Task: estimate the ML-DFT-r2SCAN result for Ni5Pd3Ti4 [Amm2].
Answer: largest intraband plasma frequency 3.0 eV

Q: What does ML-DFT-r2SCAN give for Au2Pt4Y3 [C2/m]?
A: The Im ε_inter at ħω = 3 eV is 14.

Q: What does ML-DFT-r2SCAN give for Ta3ScC8 [R3m]?
A: The 44 component of the elastic stiffness tensor in Voigt notation is 160 GPa.

Task: estimate the ML-DFT-r2SCAN result for In2IrRhMg4 [P-6m2].
Answer: total density of states (TDOS) at E_F 0.54 per eV per atom